Estimated by a model fitted to DFT

When CeO2(111) with an Os(0001) overlayer is calculated with estimated r2SCAN+rVV10 (remark: this method failed a lab check: a work of adhesion's change between two substrates), the separation work is 2.07 J/m^2.
We ran estimated r2SCAN+rVV10 on the orthorhombic MgB4(100)/cubic GeTe(111) interface and found that its ideal work of separation (W_sep) is 0.98 J/m^2.